Crystal; Symmetry; Theory; Onset of direct absorption at 10 per μm [eV]
(C₆H₈N₄)Cl₂; C2/m; ML-r²SCAN+rVV10 shifted to the HSE06 gap; 4.23
CaTlAsBr₆; P312; ML-r²SCAN+rVV10 shifted to the HSE06 gap; 3.48